{"compound": "RbNaAl2Po4", "space_group": "I4/mcm", "method": "ML-G0W0 with spin-orbit coupling", "predicted band gap [eV]": 1.8}
{"compound": "C10H10N4O8U", "space_group": "P-1", "method": "ML-r2SCAN+rVV10", "energy of formation [eV/atom]": -0.7}
{"compound": "a-(Ta0.92P0.08)2O5", "method": "ML-r2SCAN+rVV10", "remark": "a learned potential made the glass", "formation energy [eV/atom]": -3.0}
{"compound": "Ag3Sb deposited on AlP(001)", "method": "ML-r2SCAN with HSE06 band edges", "remark": "this method failed a lab check", "electron barrier [eV]": 1.0}
{"compound": "Au host with Pd solute at T = 700 K", "method": "ML-r2SCAN", "free energy of segregation to grain boundaries [eV]": -0.1}
{"compound": "Br4Hg7P6", "space_group": "No. 14", "system": "for T = 300 K", "method": "ML-r2SCAN", "isotopically pure lattice thermal conductivity [W/(m K)]": 0.6}
{"compound": "CaCuIrO6", "space_group": "No. 163", "system": "for T = 300 K", "method": "ML-r2SCAN", "isotopically pure lattice thermal conductivity [W/(m K)]": 7}
{"compound": "a-Si17.5B16.4Al2.6O63.5", "method": "ML-r2SCAN with HSE06's shift", "remark": "a learned potential made the glass; this method failed a lab check", "predicted Tauc gap [eV]": 7.9}
{"compound": "CoCsS2", "space_group": "No. 166", "method": "ML-r2SCAN+rVV10", "bulk modulus [GPa]": 68}
{"compound": "rhombohedral MgTiO3(0001)/cubic Ge(111) heterojunction, coincidence cell 2", "method": "ML-r2SCAN+rVV10 with HSE06 band edges", "valence offset (film less substrate) [eV]": -3.9}
{"compound": "P-3m1 Ba5Ta4O15(0001) on R-3c Al2O3(0001)", "method": "ML-r2SCAN+rVV10", "remark": "this method failed a lab check", "work of separation [J/m²]": 1.7}
{"compound": "Ba(OH)Br·2H2O", "space_group": "P4/nmm", "method": "ML-r2SCAN+rVV10", "mean electron mass [m_e]": 0.4}
{"compound": "As2Cd2Se3Sr4", "space_group": "No. 164", "system": "(01-13) slab", "method": "ML-r2SCAN+rVV10", "ionization energy [eV]": 3.9}
{"compound": "AgScSe2", "space_group": "P-3m1", "system": "N on Se's site", "method": "ML-HSE06", "remark": "further charges may be stable", "transition level above valence band (0/-1) [eV]": 0.0}
{"compound": "Fe(110) on BeO(11−20) (wurtzite structure)", "method": "ML-r2SCAN+rVV10", "remark": "this method failed a lab check", "work of separation [J/m²]": 1.1}
{"compound": "Ca6S16Sc7", "space_group": "No. 220", "system": "v_Ca migration, path: the easiest", "method": "ML-r2SCAN on a learned potential's paths", "migration barrier [eV]": 1.3}
{"compound": "a-Si18Ta14.2O60.3N7.5", "method": "ML-r2SCAN", "remark": "a learned potential made the glass", "formation energy [eV/atom]": -2.7}
{"compound": "AlAs0.8125P0.1875/InAs0.375P0.625 on Si0.5Ge0.5(001)", "method": "ML-HSE06 + SOC", "remark": "this method failed a lab check", "hole barrier from the first layer into the second [eV]": -0.6}
{"compound": "Ca4Bi2O", "space_group": "I4/mmm", "system": "Cu on Ca's site", "method": "ML-HSE06", "remark": "further charges may be stable", "transition level above valence band (0/-1) [eV]": 0.0}
{"compound": "α-gallium trifluoride", "system": "point defect S_F", "method": "ML-HSE06", "remark": "further charges may be stable", "transition level above valence band (+1/0) [eV]": 3.5}
{"compound": "Gd5In3O", "space_group": "No. 140", "system": "neutral point defect v_O, O-rich chemical potentials", "method": "ML-r2SCAN", "defect formation energy [eV]": 6.4}
{"compound": "C4H8MgF4MoN2O4", "space_group": "No. 154", "method": "ML-r2SCAN+rVV10", "predicted band gap [eV]": 3.1}
{"compound": "a-(Ca0.39Mg0.36Sr0.25)O", "method": "ML-r2SCAN+rVV10", "remark": "a learned potential made the glass", "Young's modulus [GPa]": 73}
{"compound": "BaO7Si2Ti", "space_group": "No. 14", "method": "ML-r2SCAN", "remark": "without LO-TO splitting", "top optical phonon [cm-1]": 1098}
{"compound": "HfMg2S4", "space_group": "No. 91", "system": "one hafnium and one magnesium atom with their lattice sites swapped, charge: 0", "method": "ML-r2SCAN", "energy to exchange two nearby atoms [eV]": 0.8}
{"compound": "O6Pt2Ti", "space_group": "No. 10", "method": "ML-HSE06", "predicted band gap [eV]": 1.9}
{"compound": "BiP2RbS6", "space_group": "No. 4", "system": "(0 0 1) slab", "method": "ML-r2SCAN+rVV10", "ionization energy [eV]": 5.1}
{"compound": "Sr2La2MgC9", "space_group": "Pn-3m", "method": "ML-r2SCAN", "energy of formation [eV/atom]": -0.2}
{"compound": "amorphous Si42Ti38Sr20 oxide", "method": "an ML model of a learned potential", "density [g/cm³]": 3.4}
{"compound": "tetragonal TiAl(101) on top of hexagonal GaN(11-20)", "method": "ML-r2SCAN+rVV10", "remark": "this method failed a lab check", "work of separation [J/m²]": 2.8}
{"compound": "As2Te3", "space_group": "R-3m", "system": "As and Te on each other's sites, charge: 0", "method": "ML-r2SCAN+rVV10", "energy to exchange two nearby atoms [eV]": 0.5}
{"compound": "Ru host with Zn solute at T = 900 K", "method": "ML-r2SCAN", "free energy of segregation to grain boundaries [eV]": -0.5}